Estimates, from a fitted model

# ML-estimated formation enthalpy per atom [eV/atom]; ML-estimated volume per atom [Å³]
Sm4UH2O10 = -3.25, 13.5
Pa4ZnO11 = -3.65, 13.5
PuSi3 = -0.48, 16.9
UZnH6Se7 = -0.47, 21
Dy2ThNi3Pd5 = -0.68, 16.9
AcOF (actinium oxyfluoride) [R-3m, rhombohedral] = -4.18, 17.5
Th6Si5 = -0.78, 24
NdU2N5 = -1.58, 14.4
ThPd5 = -0.62, 17.4
PuC (plutonium monocarbide) = -0.37, 16.2
Np2S5 = -1.55, 21
Lu2.96Th0.04Fe5O12 = -2.57, 11.7
Ba3U2Si16 = -0.37, 20
PaO3 = -3.37, 13.2
Fr2SnCl6 = -1.75, 31
Ca2Th2V2C4O19 = -2.57, 13.1
SmTh3BS9 = -2.01, 22